{"formula": "Sr2CuWO6", "sg": "C2/m", "case": "Zn on Cu's site", "xc": "ML-r2SCAN with HSE06 band edges", "remark": "further charges may be stable", "(0/-1) level relative to the valence band maximum [eV]": 2.19}
{"formula": "orthorhombic ScVO4 (scandium vanadate)", "sg": "Cmcm", "case": "Mg_{Sc}", "xc": "ML-r2SCAN with HSE06 band edges", "remark": "further charges may be stable", "(0/-1) level relative to the valence band maximum [eV]": 0.99}
{"formula": "Mg3HgSe4", "sg": "P-43m", "case": "Se on Hg's site", "xc": "ML-r2SCAN+rVV10 with HSE06 band edges", "remark": "further charges may be stable", "(0/-1) level relative to the valence band maximum [eV]": 2.00}
{"formula": "GaAl2Se3", "sg": "P-31m", "case": "interstitial H", "xc": "ML-r2SCAN+rVV10 with HSE06 band edges", "remark": "further charges may be stable", "(0/-1) level relative to the valence band maximum [eV]": 0.95}
{"formula": "monoclinic RbLiMoO4 (rubidium lithium molybdate)", "sg": "Cc", "case": "Zn_{Li}", "xc": "ML-r2SCAN with HSE06 band edges", "remark": "further charges may be stable", "(0/-1) level relative to the valence band maximum [eV]": 5.52}
{"formula": "GaP", "sg": "F-43m", "case": "P vacancy", "xc": "ML-r2SCAN with HSE06 band edges", "remark": "further charges may be stable", "(0/-1) level relative to the valence band maximum [eV]": 1.34}
{"formula": "WS2", "sg": "R3m", "case": "Nb on W's site", "xc": "ML-HSE06", "remark": "further charges may be stable", "(0/-1) level relative to the valence band maximum [eV]": 0.08}
{"formula": "triclinic C5H15NO7P2", "sg": "P-1", "case": "N_{i}", "xc": "ML-HSE06", "remark": "further charges may be stable", "(0/-1) level relative to the valence band maximum [eV]": 3.88}
{"formula": "rhombohedral C1 N1 S1 Zn1", "sg": "R3m", "case": "F_{S}", "xc": "ML-HSE06", "remark": "further charges may be stable", "(0/-1) level relative to the valence band maximum [eV]": 1.79}
{"formula": "tetragonal Be2 Ge1 P4 Si1", "sg": "I-4", "case": "Sb_{Ge}", "xc": "ML-r2SCAN with HSE06 band edges", "remark": "further charges may be stable", "(0/-1) level relative to the valence band maximum [eV]": 1.86}
{"formula": "monoclinic Zn2As2O7 (zinc pyroarsenate)", "sg": "C2/c", "case": "Li_{Zn}", "xc": "ML-r2SCAN with HSE06 band edges", "remark": "further charges may be stable", "(0/-1) level relative to the valence band maximum [eV]": 1.22}
{"formula": "triclinic Ag2 Ba1 S3 Se1 Sn1", "sg": "P1", "case": "K_{Ba}", "xc": "ML-HSE06", "remark": "further charges may be stable", "(0/-1) level relative to the valence band maximum [eV]": 0.03}
{"formula": "monoclinic ScNbO4 (scandium niobate)", "sg": "P2/c", "case": "V_{O}", "xc": "ML-DD-RSH-CAM", "remark": "further charges may be stable", "(0/-1) level relative to the valence band maximum [eV]": 5.26}
{"formula": "orthorhombic La1 Te3 Y1", "sg": "Pnnm", "case": "Te_{La}", "xc": "ML-HSE06", "remark": "further charges may be stable", "(0/-1) level relative to the valence band maximum [eV]": 0.35}
{"formula": "corundum-type Mg4Nb2O9", "case": "W_{Nb}", "xc": "ML-r2SCAN with HSE06 band edges", "remark": "further charges may be stable", "(0/-1) level relative to the valence band maximum [eV]": 4.54}
{"formula": "trigonal Ba1 P2 Zn2", "sg": "P-3m1", "case": "K_{Ba}", "xc": "ML-r2SCAN+rVV10 with HSE06 band edges", "remark": "further charges may be stable", "(0/-1) level relative to the valence band maximum [eV]": 0.01}